Surrogate-model predictions

Formula	Theory	Remark	W_sep [J m-2]
hexagonal TaSi2(0001)/tetragonal Ba2ZnN2(101)	ML-predicted r2SCAN+rVV10	this method failed a lab check: work of separation	1.15
tetragonal TaO2(100)/cubic ZrO2(110)	ML-predicted r2SCAN+rVV10	this method failed a lab check: work of separation	1.83
rhombohedral KErS2(10-14)/orthorhombic CsPbBr3(010)	ML-predicted r2SCAN+rVV10	-	0.63
Fd-3m YNi2(100) on R3m InSe(0001)	ML-predicted r2SCAN+rVV10	this method failed a lab check: work of separation	1.91
Pm-3m SrMg(111) on Fd-3m YIr2(111)	ML-predicted r2SCAN+rVV10	-	2.94
Ag(111) in contact with AlN(10−10)	ML-predicted r2SCAN+rVV10	this method failed its lab check	1.52
cubic SrPd2(111)/tetragonal BaTiO3(100)	ML-predicted r2SCAN+rVV10	this method failed a lab check: work of separation	1.63
Fddd Sc2Se3(001) on R-3m KPrO2(10-14)	ML-predicted r2SCAN+rVV10	-	0.74